compound; symmetry; functional; result
film of rutile-type RuO2(100) on hexagonal Zr5Ge3(0001); -; ML-r²SCAN+rVV10; work function of RuO2 minus that of Zr5Ge3 2.77 eV
film of cubic BeSe(100) on orthorhombic Gd3NbO7(111), fit 4; -; ML-r²SCAN+rVV10; potential step due to the interface dipole 1.61 eV
Ba2CaNi3Ge3; P21/c; ML-DFT-r2SCAN; relative change in magnetic moment per unit volumetric strain, (dM/M)/(dV/V) 2.03
monoclinic Al1 Sr2 Y3 Zn30; C2/m, no. 12; ML-DFT-r2SCAN; second-order elastic constant C66 55.0 GPa